# Machine-learning estimates for possibly hypothetical materials (not calculations)

Crystal; Symmetry; Theory; Intensity reflection coefficient at 450 nm [%]
YMgZn3; Cmcm; ML-DFT (r2SCAN); 55